# Neural-network predictions

We ran ML-HSE on Zn_Sn in CaSnF6 (R-3) (remark: further charges may be stable) and found that its transition level above valence band (+1/0) is 1.31 eV.

When S_Cl in KZn2(BO3)Cl2 (R32) is calculated with ML-HSE (remark: further charges may be stable), the transition level above valence band (+1/0) is 0.70 eV.

When a vanadium-on-zinc substitution in ZnZrNb2O8 (P2) is calculated with ML-r²SCAN with HSE06 band edges (remark: further charges may be stable), the transition level above valence band (+1/0) is 3.55 eV.

When V_Fr in FrK2Cu3As2 (R-3m) is calculated with ML-r²SCAN+rVV10 with HSE06 band edges (remark: further charges may be stable), the transition level above valence band (+1/0) is 0.01 eV.

We ran ML-r²SCAN with HSE06 band edges on In_Mg in AgMg3InS5 (P1) (remark: further charges may be stable) and found that its transition level above valence band (+1/0) is 2.68 eV.

We ran ML-r²SCAN with HSE06 band edges on Nb_Re in Li5ReO6 (C2/m) (remark: further charges may be stable) and found that its transition level above valence band (+1/0) is 1.18 eV.

We ran ML-HSE on Li_i in Pb5Ti5O14 (P1) (remark: further charges may be stable) and found that its transition level above valence band (+1/0) is 1.24 eV.

When H_i in In2O(PO4) (P-1) is calculated with ML-HSE (remark: further charges may be stable), the transition level above valence band (+1/0) is 3.15 eV.

We ran ML-HSE on W_Ta in BiTa7O19 (P-6c2) (remark: further charges may be stable) and found that its transition level above valence band (+1/0) is 3.33 eV.

We ran ML-r²SCAN with HSE06 band edges on Sc_S in MgSc2S4 (Cmmm) (remark: further charges may be stable) and found that its transition level above valence band (+1/0) is 1.97 eV.

When H_i in CaCu2S2 (P-3m1) is calculated with ML-DD-RSH-CAM (remark: further charges may be stable), the transition level above valence band (+1/0) is 1.24 eV.

When V_S in RbLaSeS (R3m) is calculated with ML-DD-RSH-CAM (remark: further charges may be stable), the transition level above valence band (+1/0) is 3.31 eV.